Neural-network predictions for materials that may not exist:

We ran ML-r²SCAN on an Au3Rh electrode on Al2O3 (remark: a learned potential made the glass) and found that its unrelaxed work of adhesion is 0.6 J m⁻².
We ran ML-r²SCAN+rVV10 with HSE06 band edges on Pm-3m LaAlO3 (110) on a Fd-3m Ge (100) substrate, coincidence cell 4 and found that its valence band offset ΔE_v (positive if lower in Ge) is -4.0 eV.
When Fm-3m Mg2Ge (110) on Fd-3m Ge (110), coincidence cell 2 is calculated with ML-r²SCAN+rVV10 (remark: this method failed a lab check), the work per unit area to separate the interface into two free surfaces is 1.7 J m⁻².
When tetragonal Rh12MnCr3 (P4/mmm, tetragonal) is calculated with ML-r²SCAN, the incompressibility is 233 GPa.
We ran ML-r²SCAN with HSE06 band edges on hydrogen at an interstitial site (H_i) in orthorhombic MgCaGe (Pnma, orthorhombic) (remark: further charges may be stable) and found that its acceptor ionization energy (0/-1) is 0.0 eV.
We ran ML-r²SCAN on a neutral hafnium-site vacancy (V_Hf) in orthorhombic Ga3Hf2 (Fdd2, orthorhombic) (Hf-rich) and found that its E_form is 2.9 eV.
When orthorhombic Zr7La8N14 (Cmmm, orthorhombic) is calculated with ML-r²SCAN, the incompressibility is 161 GPa.
We ran ML-r²SCAN+rVV10 on amorphous Si0.47B0.26Al0.16Ti0.11O1.79 (remark: a learned potential made the glass) and found that its Young's modulus is 58 GPa.